Estimates for ideal, clean interfaces

BaCO3(001)/RbHoSe2(10-11) junction; ML-estimated r2SCAN+rVV10; work of separation: 0.54 J/m²